Predictions of a model fitted to DFT for possibly hypothetical materials (not calculations)

As5In5N20Sr4Zn6 (space group No. 4)
functional: ML-r²SCAN shifted to the HSE06 gap
birefringence at long wavelengths: 0.04

Cl3Cs2Na (space group No. 62)
functional: ML-r²SCAN+rVV10 shifted to the HSE06 gap
birefringence at long wavelengths: 0.005

C4H4ClLiO5 (space group No. 14)
functional: ML-r²SCAN+rVV10 shifted to the HSE06 gap
birefringence at long wavelengths: 0.20

MgSiAs2 (space group C222)
functional: ML-r²SCAN+rVV10 shifted to the HSE06 gap
birefringence at long wavelengths: 0.05

AsH4O2Sb (space group No. 14)
functional: ML-r²SCAN+rVV10 shifted to the HSE06 gap
birefringence at long wavelengths: 0.11

Ba4N4Si (space group No. 5)
functional: ML-r²SCAN+rVV10 shifted to the HSE06 gap
birefringence at long wavelengths: 0.15

AgGa5S8 (space group No. 111)
functional: ML-r²SCAN+rVV10 shifted to the HSE06 gap
birefringence at long wavelengths: 0.04

Ca2PSbZn (space group No. 2)
functional: ML-r²SCAN+rVV10 shifted to the HSE06 gap
birefringence at long wavelengths: 0.3